Rough figures, taken from calculations and perturbed at random.

The short answer is that the approximate r²SCAN segregation energy relative to bulk germanium for In in place of Ge or Si at the interface of Ge on Si0.25Ge0.75(001) (1.59×10¹⁴ per cm²) (remark: the alloy is an ordered stand-in) is about 0.1 eV.
The short answer is that the approximate HSE complex binding energy (energy cost of separating the pair) for neutral pair from neutral constituents for the S-C pair (S_As–C_As) in zinc blende gallium arsenide is about 1.68 eV.
Going by approximate r²SCAN+rVV10 with HSE06 band edges, the VBO (SnS2 relative to CaI2) for the calcium iodide/tin disulfide vdW heterojunction (remark: this method failed a lab check: barrier for holes) should be -0.35 eV.
Estimated CBO (Si0.5Ge0.5 relative to Si0.09375Ge0.90625) for the Si0.09375Ge0.90625/Si0.5Ge0.5 heterojunction on a (001) Si0.5Ge0.5 substrate (approximate HSE06 + SOC): -0.09 eV.
Going by approximate HSE, the complex binding energy (energy cost of separating the pair) for La_Hf′ + N_O••• ⇌ (La_Hf-N_O)•• for the N-La pair (N_O–La_Hf) in polar orthorhombic hafnia (#29) should be about 0.82 eV.
The approximate r²SCAN result for the highest transition-state energy among solute hops of F migration by the vacancy mechanism in ZrSiO4 (I41/amd, zircon-type, on O's site, paired with a vacancy of O, charge +1) (remark: At the highest saddle the closed shell isn't the lowest electronic state) is about 3.86 eV.
Approximate r²SCAN puts the transition level ε(1+/1-) measured from the VBM for interstitial H in zinc-blende GaSb (F-43m) (remark: the host may rearrange around H_i(-1)) at 0.0 eV.
Modelling an interfacial Fe impurity occupying the Al, Ga or In site in the In0.5Al0.5P-on-In0.5Ga0.5P(001) heterostructure (impurity sheet density 1.55×10¹⁴ cm⁻²) with approximate r²SCAN, one finds that the interface segregation energy with respect to a bulk-like site in In0.5Al0.5P is -0.08 eV.
For a Zr atom occupying an Al lattice site (Zr_Al) in α-aluminum oxide (#167), the approximate r²SCAN transition level ε(0/1-) measured from the VBM is 6.06 eV.
